We used a machine-learned model to estimate what the named method would give for every value below; these are not calculations or measurements. Some random noise has been added.

The estimated r2SCAN segregation energy (minimum dopant energy over interface sites minus its energy within the semiconductor) for a single As atom replacing Si where Gd (hcp) meets Si(100) (remark: an idealized interface) is about -2.61 eV.
Next is the Ag_i defect placed at the EuSi2-on-Ge(110) interface (remark: an idealized interface), where estimated r2SCAN puts the segregation energy (best interface site versus semiconductor bulk, negative values favour pile-up) at -2.20 eV.
For O at an interstitial site at an interface site in the Y (hcp)/Si(110) stack (remark: an idealized interface), the segregation energy (final minus initial energy as the dopant leaves the semiconductor interior for the best interface site) at the estimated r2SCAN level of theory is about -3.5 eV.
For the Pt2Si/SiGe(110) interface with an extra Ta atom between lattice sites (remark: an idealized interface), we find the estimated r2SCAN segregation energy per atom (most stable interface position minus a position inside the semiconductor) to be -2.2 eV.
The estimated r2SCAN dopant segregation energy for an interface between Ti5Sn3 (relaxed from COD 1541129) and Si(100) containing an extra Zn atom between lattice sites (remark: an idealized interface) is -2.4 eV.
What does estimated r2SCAN give for the segregation energy (dopant energy at the best interface site minus that inside the semiconductor) of ZrCu5 on Si(111) with a single S atom replacing Si at the interface (remark: an idealized interface)? -1.8 eV.
For the segregation energy for an interface between Pd and Si(110) containing the N_i defect (remark: an idealized interface), the estimated r2SCAN value is -1.6 eV.
We report the estimated r2SCAN dopant segregation energy (best interface site relative to the semiconductor interior, negative if the interface is preferred) for a single Bi atom replacing Ge in the interfacial region of TiSi2/Ge(111) (remark: an idealized interface) as about -1.50 eV.
In this work, the solute segregation energy (energy with the dopant at its preferred interface site less that with it in the semiconductor) for Pt3Si on SiGe(100) with an interstitial Ni atom at the interface (remark: an idealized interface) at the estimated r2SCAN level is -1.4 eV.
Based on estimated r2SCAN, the dopant segregation energy (best interface site relative to the semiconductor interior, negative if the interface is preferred) for one N atom in an interstitial position at the interface of Si(110) with an overlayer of TiAl2 (remark: an idealized interface) is estimated at about -2.53 eV.
Using estimated r2SCAN, we find that the segregation energy (final minus initial energy as the dopant leaves the semiconductor interior for the best interface site) for the Si-on-Ge substitution at the junction of TaN and Ge(111) (remark: an idealized interface) is -0.56 eV.
